These calculated values have been blurred a little, so none is exact

According to approximate HSE06, a complex of C in place of one O atom and W substituting for Hf in monoclinic HfO2 (remark: C_O–W_Hf can rearrange into a lower defect) has a binding energy (attraction positive) for C_O(+1) + W_Hf(+1) → C_O–W_Hf(+2) of 1.46 eV.

At the approximate HSE06 level, the nearest-neighbour configuration of substitutional Ca on the Al site and the Y_Al substitutional defect in corundum (Al2O3) shows a binding energy of the 0 complex of 0.28 eV.

At the approximate HSE06 level, Cl on the C sublattice adjacent to Si on the C sublattice in 4H-SiC in P63mc shows a stabilization energy of the pair in Cl_C(-1) + Si_C(0) → Cl_C–Si_C(-1) of -0.1 eV.

According to approximate HSE06, Ge in place of one Ga atom beside C substituting for Ga in wurtzite GaN has a binding energy (positive if they attract) (between neutral defects) of 0.55 eV.